Estimated by a model fitted to DFT

Calculations on Sn replacing a Hf atom beside Li on the Hf site in polar orthorhombic HfO2 with ML-HSE06 yield a binding energy associated with Li_Hf(-3) + Sn_Hf(-2) → Li_Hf–Sn_Hf(-5) of -0.51 eV.